Estimates, from a fitted model

As a reference point, thorium rhodium carbide (ThRh3C) has an ML-estimated volume per atom of 13.78 Å³.